Estimates from a network trained on simulations for known or invented materials (not calculations).

Compound & Space group & Method & Result \\
\hline
Sc$_5$Ir$_2$ & C2/c & ML-r²SCAN & plasma frequency 1.81 eV \\
HfZrSiRh & F-43m & ML-r²SCAN & plasma frequency 3.97 eV \\
N$_2$Au & P4/nmm & ML-r²SCAN & plasma frequency 4.15 eV \\
CaRhIrAl2 & P4/nmm & ML-r²SCAN & plasma frequency 3.98 eV \\
Sc3In3Si8Au4 & P63/mmc & ML-r²SCAN & plasma frequency 2.96 eV \\
Ru2TiAl & Fm-3m & ML-r²SCAN & plasma frequency 4.91 eV \\
Sc$_{10}$Al$_3$Ga$_{30}$Sn$_2$ & Pm & ML-r²SCAN & plasma frequency 3.73 eV \\
La2CuMgTe5 & Cmmm & ML-r²SCAN & plasma frequency 2.37 eV \\
Ni$_6$CuZnN$_2$ & Pm$\bar{3}$m & ML-r²SCAN & plasma frequency 3.15 eV \\
YRh$_5$Sb$_2$ & Immm & ML-r²SCAN & plasma frequency 3.42 eV \\
Sr$_2$Zn$_3$GaGe$_4$ & P$\bar{4}$m2 & ML-r²SCAN & plasma frequency 5.10 eV \\
Sc$_3$Mn & Pmm2 & ML-r²SCAN & plasma frequency 1.87 eV \\
Gd$_2$Be$_{12}$P$_7$ & P$\bar{6}$ & ML-r²SCAN & plasma frequency 2.37 eV \\
SrNi$_4$Sb$_2$ & R$\bar{3}$m & ML-r²SCAN & plasma frequency 3.91 eV \\
LaCrSi & Pnma & ML-r2SCAN, from the Fermi surface & mean plasma frequency 1.49 eV \\
BaNiSn$_2$ & P$\bar{3}$m1 & ML-r²SCAN & plasma frequency 4.04 eV \\